Estimated by a model fitted to DFT

We ran estimated r2SCAN+rVV10 on F-43m BeSe(110) on Cmcm YBO3(100) and found that its work per unit area to separate the interface into two free surfaces is 1.15 J/m^2. When a hexagonal Nb$_2$GaC(0001)/cubic V$_3$Ge(111) junction is calculated with estimated r2SCAN+rVV10, the work per unit area to separate the interface into two free surfaces is 4.26 J/m^2. When a Na(110)/MgO(001) (rock salt type) stack is calculated with estimated r2SCAN+rVV10 (remark: this method failed a lab check: a work of adhesion's change between two substrates), the reversible work per unit area to separate the interface into two free surfaces is 0.21 J/m^2. When an orthorhombic RuAs$_2$(101)/tetragonal BaTiO$_3$(100) junction is calculated with estimated r2SCAN+rVV10, the work per unit area to separate the interface into two free surfaces is 1.15 J/m^2. When an orthorhombic BaSiO$_3$(001)/hexagonal CuScO$_2$(11$\bar{2}$0) junction is calculated with estimated r2SCAN+rVV10, the work per unit area to separate the interface into two free surfaces is 1.27 J/m^2. We ran estimated r2SCAN+rVV10 on a rhombohedral KErTe$_2$(10$\bar{1}$1)/cubic CaSe(100) junction and found that its work per unit area to separate the interface into two free surfaces is 0.3 J/m^2. We ran estimated r2SCAN+rVV10 on a CsCl-type NdCd(100)/orthorhombic BaCl$_2$(001) junction (remark: this method failed a lab check: work of separation) and found that its work per unit area to separate the interface into two free surfaces is 0.71 J/m^2. When an orthorhombic PtGe(001)/rock-salt InTe(111) junction is calculated with estimated r2SCAN+rVV10, the work per unit area to separate the interface into two free surfaces is 1.17 J/m^2.